an orthorhombic Bi$_{2}$TeO$_{5}$(100)/hexagonal GaN(11$\bar{2}$0) stack was studied in ML-r2SCAN+rVV10 (remark: this method failed a lab check), where its work of separation per unit area equals 1.1 J/m2.
a tetragonal NbP(001)/monoclinic Ni$_{3}$Sn$_{4}$(20$\bar{1}$) stack was studied in ML-r2SCAN+rVV10 (remark: this method failed a lab check), where its work of separation per unit area equals 3.4 J/m2.
Within ML-r2SCAN+rVV10, Fm-3m PbTe(100) on F-43m AlSb(100) (remark: this method failed a lab check) is found to have a work of separation per unit area of 0.7 J/m2.
a rock-salt MgO(100)/Lu$_{2}$S$_{3}$(110) [Ia$\bar{3}$] stack, fit 2 was studied in ML-r2SCAN+rVV10 (remark: this method failed a lab check), where its work of separation per unit area equals 0.6 J/m2.